Neural-network predictions (not calculations).

CuIn₃Pd₆Si₃ (R3m, no. 160); ML-PBEsol; shear modulus 38.4 GPa
OSb₆Th (P6₃/m, no. 176); ML-r2SCAN; shear modulus 18.0 GPa